Estimates from a network trained on simulations for known or invented materials (not simulated directly):

Calculations on the (001) Rh₂Zn₆Mg₉CaBa surface (Cm) with ML-r²SCAN yield a surface energy of 0.69 J/m^2.
Calculations on potassium trivanadate (P2₁/m) with ML-r2SCAN+rVV10 yield a directionally averaged lattice thermal conductivity κ_l at 300 K for a monoisotopic composition (Peierls–Boltzmann equation, r2SCAN) of 2.04 W/m·K.
Calculations on Al₄CoHo₂Si₂ (I4/mmm) with ML-r²SCAN yield a bulk modulus B of 104 GPa.
With ML-r2SCAN, quasi-harmonic to first order, we obtain for scandium trialuminide (Cmce) a r2SCAN-calculated average linear thermal expansivity at T = 300 K of 12.5 ppm/K.
With ML-r2SCAN with HSE06 band edges, we obtain for V_Rh in IrRhTi₂As₂ (Pm) (optimal growth conditions for forming the defect) (remark: further charges may be stable) a defect formation energy with E_F halfway between the VBM and CBM of 1.46 eV.
Calculations on the Pt host with Hg solute at T = 550 K with ML-r²SCAN yield a segregation free energy at grain boundaries (ΔF_seg) of -0.35 eV.
Calculations on the InGaAs (In fraction 0.5625)/In₀.₃₇₅Al₀.₆₂₅As₀.₅Sb₀.₅ heterojunction on a (001) Al₀.₅Ga₀.₅Sb substrate with ML-HSE06+SOC (remark: this method failed a lab check) yield a conduction band offset of In₀.₃₇₅Al₀.₆₂₅As₀.₅Sb₀.₅ with respect to In₀.₅₆₂₅Ga₀.₄₃₇₅As of 0.97 eV.
Calculations on the (001) face of potassium heptafluoroprotactinate(V) (C2/c) (from the bulk band edges) with ML-HSE06 yield an E_vac − E_VBM of 10.11 eV.
With ML-HSE06+SOC, we obtain for the InGaAs (In fraction 0.625)/AlAs heterojunction on a (110) InP substrate (remark: this method failed a lab check) a conduction band offset of AlAs with respect to In₀.₆₂₅Ga₀.₃₇₅As of 0.77 eV.
With ML-GW (G0W0 from HSE06), we obtain for Sr3Ta2O7 (Cmcm) an estimated VBM–CBM gap of 0.47 eV.
With ML-r2SCAN+U+rVV10, we obtain for FeSbO₂F (P2₁) a hole effective mass of 11.6 m₀.
Calculations on amorphous Al47Si46Y7 oxynitride with 12% N with ML-r²SCAN (remark: a learned potential made the glass) yield an estimated gap with tail states of 3.79 eV.
Calculations on YCa₆S₈ (P2) with ML-r²SCAN yield a bulk modulus B of 55 GPa.
With ML-r²SCAN, we obtain for the (11-20) surface of MnTe (P63mc) (from the bulk band edges) an E_vac − E_VBM of 5.73 eV.
Calculations on GaPtPdLa (R-3m) with ML-r²SCAN yield a mean linear CTE at 300 K of 12.0 ppm/K.
Calculations on the (100) surface of Lu3TaO7 (Pnma) (from the bulk band edges) with ML-HSE06 yield an E_vac − E_VBM of 6.18 eV.